Surrogate-model predictions for materials that may not exist:

formula	space group	case	theory	remark	VBM depth below vacuum [eV]
LiAgAsO4H	P2_1	(001) surface plane	ML-r²SCAN+rVV10	-	6.2
ReGaSi (rhenium gallium silicide)	P4/nmm	(110) surface plane	ML-DFT-r2SCAN	-	4.5
CoCsGeO4	Pna2_1	(010) surface plane	ML-DFT-r2SCAN	-	4.7
TmK3Si2O7	R-3m	(01-12) surface plane	ML-DFT-r2SCAN	4f levels left out	4.1
AgInO5Se	C2/c	(11-1) surface plane	ML-DFT-r2SCAN	-	6.4
K2SnO2 (potassium tin oxide)	P-1	(011) surface plane	ML-r²SCAN+rVV10	-	3.2
Ba3ZrO5	P2/c	(010) surface	ML-DFT-r2SCAN	-	3.3
AgCuZrS3 (silver copper zirconium sulfide)	Cmcm	(010) surface plane	ML-DFT-r2SCAN	-	4.7
Ru3VNa11RbO16	Cm	(010) surface plane	ML-DFT-r2SCAN	-	3.2
YReO7C	P2_1/c	(001) surface plane	ML-r²SCAN+rVV10	-	8.8
NdAl2O4Cl	P-1	(001) surface	ML-r²SCAN+rVV10	4f levels left out	7.7
HgCd4S5	R3m	(11-20) surface	ML-DFT-r2SCAN	-	6.1
BeS	F-43m	(110) surface	ML-r²SCAN+rVV10	-	6.7
Na3Tl2I5 (sodium thallium iodide)	R-3m	(0001) surface plane	ML-r²SCAN+rVV10	-	5.6
KZnBiAs2	Pnma	(100) surface	ML-r²SCAN+rVV10	-	3.3
Ba2ThNb2N6 (barium thorium niobium nitride)	R3m	(11-20) surface plane	ML-DFT-r2SCAN	-	3.9
BaAl2O4 (barium aluminum oxide)	Pnma	(212) surface plane	ML-DFT-r2SCAN	-	4.8
AgPa3O8	R-3m	(0001) surface	ML-r²SCAN+rVV10	-	5.7
NaCuV2O6	P42/nmc	(100) surface	ML-DFT-r2SCAN	-	4.8
PbGe4Se5	Pnma	(100) surface plane	ML-r²SCAN+rVV10	-	4.8
Sn4MgCa5Li8N12	P2/m	(101) surface plane	ML-DFT-r2SCAN	-	3.5
MgGaAl2GeN5	C2221	(010) surface	ML-DFT-r2SCAN	-	5.3
BaCaGe (barium calcium germanide)	Pnma	(210) surface plane	ML-DFT-r2SCAN	-	2.8
DyAgMo2Se8 (dysprosium silver molybdenum selenide)	P4/nnc	(100) surface plane	ML-DFT-r2SCAN	4f levels left out	5.5